Machine-learning estimates, not calculations

surrogate HSE06 run on diamond-cubic Ge [Fd-3m], Co atom at an interstitial site paired with a Cr interstitial (remark: shallow levels aren't counted) finished: thermodynamic charge transition level (+2/+1) from the valence band = 0.31 eV
ML-HSE06 run on silicon, Ag in place of one Si atom paired with interstitial Fe (remark: shallow levels aren't counted) finished: ε(0/-1) − E_V = 0.71 eV
ML-estimated HSE06 run on anatase TiO2, first-neighbour pair formed by substitutional Re on the Ti site and N substituting for O (remark: shallow levels aren't counted) finished: transition level above valence band (+8/+2) = 1.71 eV
ML-HSE06 run on 3C-SiC, Cl_C substitutional defect and Ni at an interstitial site on neighbouring sites (remark: shallow levels aren't counted) finished: ε(+2/+1) − E_V = 1.57 eV
ML-predicted HSE06 run on cubic Sc2O3, Hf substituting for Sc paired with substitutional La on the Sc sublattice (remark: shallow levels aren't counted) finished: ε(+1/-1) above the valence band maximum = 5.16 eV
surrogate HSE06 run on rock-salt MgO, Sn at a site normally held by Mg in the first coordination shell of the As_Mg substitutional defect (remark: shallow levels aren't counted) finished: -1/-2 charge-state transition energy above the VBM = 6.35 eV
estimated HSE06 run on hexagonal GaN, Ta occupying one Ga site as a nearest neighbour of Al on the Ga sublattice (remark: shallow levels aren't counted) finished: +1/0 thermodynamic level (from VBM) = 2.98 eV
ML-predicted HSE06 run on beta-Ga2O3 [C2/m], N_O-Y_Ga complex (remark: shallow levels aren't counted) finished: position of the +1/0 level above the VBM = 1.77 eV